Estimated by a model fitted to DFT

## Pmmn CuTe(001) on I4/mmm SrGa4(112)
ML-estimated r2SCAN+rVV10 results
work of separation: 0.62 J/m²

## LaZn(110)/Cu2SnTe3(010)
ML-estimated r2SCAN+rVV10 results
work of separation: 1.55 J/m²

## Al(001) on Ta-ended Ta2AlC(0001) (211 MAX structure)
ML-estimated r2SCAN+rVV10 results
remark: this method has passed no lab check, and failed one on pairs that react
work of separation: 4.31 J/m²

## RuO2(100)/TaP(001)
ML-estimated r2SCAN+rVV10 results
work of separation: 4.77 J/m²

## Mg(10-11)/HfSe2(0001)
ML-estimated r2SCAN+rVV10 results
remark: this method failed a lab check: work of separation
work of separation: 0.62 J/m²

## Ag(100)/TaSi2(10-11)
ML-estimated r2SCAN+rVV10 results
work of separation: 2.18 J/m²

## Pnma YCuS2(100) on I4/mmm Ca4P2O(110)
ML-estimated r2SCAN+rVV10 results
work of separation: 0.48 J/m²

## LaSn3(111)/ZnCr2O4(111)
ML-estimated r2SCAN+rVV10 results
remark: this method failed a lab check: work of separation
work of separation: 1.42 J/m²

## Hf3AlN(001)/AlNbO4(001)
ML-estimated r2SCAN+rVV10 results
remark: this method failed a lab check: work of separation
work of separation: 1.75 J/m²

## AlTi4N3(0001)/A15 W(111)
ML-estimated r2SCAN+rVV10 results
work of separation: 4.99 J/m²

## Ni(100)/AlNbO4(001)
ML-estimated r2SCAN+rVV10 results
remark: this method failed a lab check: work of separation
work of separation: 1.05 J/m²

## Co2B(101)/ZnSnAs2(110)
ML-estimated r2SCAN+rVV10 results
remark: this method failed a lab check: work of separation
work of separation: 2.21 J/m²

## TaNi3(010)/Ti2C(110)
ML-estimated r2SCAN+rVV10 results
work of separation: 4.91 J/m²

## TaGe2(10-11)/MgV2O6(001)
ML-estimated r2SCAN+rVV10 results
remark: this method failed a lab check: work of separation
work of separation: 1.2 J/m²

## Ag2F(01-11)/ZrTe(10-11)
ML-estimated r2SCAN+rVV10 results
work of separation: 2.51 J/m²

## Pt(110)/SmRh(110)
ML-estimated r2SCAN+rVV10 results
work of separation: 4.2 J/m²

## V3B4(112)/Ag2BaSnSe4(010)
ML-estimated r2SCAN+rVV10 results
remark: this method failed a lab check: work of separation
work of separation: 1.63 J/m²

## NiSi3P4(102)/B6P(10-11)
ML-estimated r2SCAN+rVV10 results
work of separation: 3.37 J/m²

## Cu(001)/Sn-ended CaSnO3(010)
ML-estimated r2SCAN+rVV10 results
remark: this method failed a lab check: a work of adhesion's change between two substrates
work of separation: 1.71 J/m²

## Hf2S(10-12)/RuAl(100)
ML-estimated r2SCAN+rVV10 results
work of separation: 5.21 J/m²

## AuZn(111)/Co2MnSi(111)
ML-estimated r2SCAN+rVV10 results
work of separation: 3.31 J/m²

## TiAl3(001)/PbSe(111)
ML-estimated r2SCAN+rVV10 results
remark: this method failed a lab check: work of separation
work of separation: 1.48 J/m²

## Ti4O5(100)/Au(111)
ML-estimated r2SCAN+rVV10 results
work of separation: 2.36 J/m²

## Nb(100)/V3Si(100)
ML-estimated r2SCAN+rVV10 results
work of separation: 4.68 J/m²

## Fm-3m AcH2(110) on P4/mbm Hf3Si2(110)
ML-estimated r2SCAN+rVV10 results
work of separation: 1.86 J/m²

## HfH2(112)/SiC2N4(100)
ML-estimated r2SCAN+rVV10 results
remark: this method failed a lab check: work of separation
work of separation: 2.23 J/m²

## TlInSe2(110)/FeF2(110)
ML-estimated r2SCAN+rVV10 results
work of separation: 0.8 J/m²

## MgGeAs2(110)/ThNiSn(110)
ML-estimated r2SCAN+rVV10 results
work of separation: 1.67 J/m²

## Sn(110)/A15 W(111)
ML-estimated r2SCAN+rVV10 results
work of separation: 3.86 J/m²

## NdPt2(110)/rhombohedral LaAlO3(11-20)
ML-estimated r2SCAN+rVV10 results
remark: this method failed a lab check: work of separation
work of separation: 2.14 J/m²

## CuAl2(211)/TmAu(100)
ML-estimated r2SCAN+rVV10 results
work of separation: 2.81 J/m²

## VN(100)/Pt(110)
ML-estimated r2SCAN+rVV10 results
work of separation: 2.71 J/m²